Values estimated by a neural network for real and hypothetical materials (not calculations):

* MgWO4 (P2/c), (22-1) surface, from the bulk band edges: ML-r²SCAN valence band maximum below the vacuum level 8.17 eV
* LiAlF<sub>4</sub> (001) surface (#14), from the bulk band edges: ML-HSE06 valence band maximum below the vacuum level 11.20 eV
* ScZn2PO6 (P321): an ML model of a calculation of effective masses (r2SCAN on HSE06's structure, without spin-orbit coupling) mean hole effective mass m<sub>h</sub>* 4.0 m₀
* amorphous Y65Ir35 oxynitride with 13% N: ML-r2SCAN with HSE06's shift (remark: a learned potential made the glass; this method failed a lab check) predicted band gap energy by the Tauc method 3.45 eV
* YAuRu<sub>2</sub>O<sub>6</sub> (#194): ML-r²SCAN shear modulus G 50 GPa
* Y<sub>2</sub>NiOGa<sub>4</sub> (#38): ML-r²SCAN K<sub>0</sub> 104 GPa
* Ta (110)/Sr-terminated cubic perovskite-type SrVO<sub>3</sub> (001) stack: ML-r2SCAN+rVV10 (remark: this method failed a lab check) separation work 1.74 J/m2
* Si<sub>0.63</sub>Ge<sub>0.29</sub>Zr<sub>0.08</sub>O<sub>x</sub> glass: ML-r2SCAN with HSE06's shift (remark: a learned potential made the glass; this method failed a lab check) predicted band gap energy by the Tauc method 6.01 eV
* amorphous Sb53Mg47 oxide: ML-r²SCAN (remark: a learned potential made the glass) predicted E<sub>g</sub> including tail states 2.84 eV
* HfAuIn (#139), neutral Hf vacancy, Hf-rich growth conditions: ML-r²SCAN defect formation enthalpy ΔH<sub>f</sub> 2.01 eV
* aluminum yttrium oxynitride glass (Al<sub>0.68</sub>Y<sub>0.32</sub>O<sub>0.93</sub>N<sub>0.38</sub>): ML-r²SCAN (remark: a learned potential made the glass) energy of formation -2.71 eV/atom
* Bi<sub>3</sub>AuMg<sub>2</sub> (#164), neutral Mg vacancy, Mg-rich growth conditions: ML-r²SCAN defect formation enthalpy ΔH<sub>f</sub> 1.14 eV